Machine-learning estimates, not calculations

ML-predicted HSE gives the scandium–rhenium complex (Sc_Hf–Re_Hf) in monoclinic HfO2 in P2_1/c, no. 14 a pair binding energy ((Re_Hf–Sc_Hf)′ from Re_Hf× + Sc_Hf′, energy cost of separating the pair) of 0.05 eV.